# Learned estimates of DFT results for real and hypothetical materials (not simulated directly)

With ML-r²SCAN, we obtain for Y2MnRh4P3 in No. 115 a bulk modulus of 164 GPa.
Calculations on 49.2Ta2O5·20.3Al2O3·30.5TiO2 glass with ML-r²SCAN with HSE06's shift (remark: a learned potential made the glass; this method failed a lab check) yield an estimated Tauc gap of 4.45 eV.
With ML-r²SCAN, we obtain for an isolated La solute atom in Zn in No. 227 a heat of solution from its element of 0.34 eV.
Calculations on Zn8TeSe2S5 in P-42m with ML-r²SCAN and r²SCAN+rVV10 yield an electronic permittivity of 6.01.
Calculations on a rhombohedral Al2O3(01-12)/HfSiO4(110) stack with ML-r²SCAN+rVV10 (remark: this method failed a lab check) yield a work of separation of 1.40 J/m².
Calculations on Ni2Co3S8 in P63mc with ML-r²SCAN+D4 yield a formation energy of -0.42 eV per atom.
With ML-r²SCAN+rVV10 with HSE06 band edges, we obtain for P21/c Pb2O3(100) on I41/a BaMoO4(001) a valence offset (film less substrate) of 1.73 eV.
Calculations on TiTa3C in No. 129 with ML-PBEsol yield a bulk modulus of 212 GPa.
With ML-r²SCAN+rVV10, we obtain for KBiTiO4 in No. 13 a mean electron effective mass of 1.38 electron masses.
Calculations on TaCoPd in No. 63 with ML-r²SCAN yield a shear modulus of 72 GPa.
With ML-r²SCAN, we obtain for Sr2RhSbO6 in No. 14 (remark: without LO-TO splitting) a highest zone-center phonon frequency of 718 cm⁻¹.
With ML-HSE06, we obtain for Co2As2O7 in No. 8 an electronic permittivity of 3.35.